Estimated by a model fitted to DFT

| compound | space group | case | method | binding energy (positive if they attract) (between neutral defects) [eV] |
|---|---|---|---|---|
| monoclinic HfO2 | P21/c | Re on Hf's site next to Sn on Hf's site | surrogate HSE06 | 0.01 |